Machine-learning estimates, not calculations

Within ML-predicted HSE06, the Ti-on-Ga substitution immediately neighbouring Fe substituting for Ga in beta-Ga2O3 (C2/m) is found to have an energy gain upon Fe_Ga(0) + Ti_Ga(0) → Fe_Ga–Ti_Ga(0) of 0.29 eV.

K at an interstitial site and a single F interstitial side by side in 4H-SiC (P63mc) was studied in ML-predicted HSE06, where its binding energy (positive if they attract) (between neutral defects) equals 4.02 eV.

Within surrogate HSE06, a complex of a C_Hf substitution and tin at a hafnium site in baddeleyite-type HfO2 is found to have a reaction energy gain for C_Hf(0) + Sn_Hf(0) → C_Hf–Sn_Hf(0) of 0.41 eV.

K on the Ga sublattice as a nearest neighbour of an extra H atom between lattice sites in wurtzite GaN was studied in ML-HSE06, where its fixed-charge binding energy for K_Ga(0) + H_i(+1) → K_Ga–H_i(+1) equals 1.43 eV.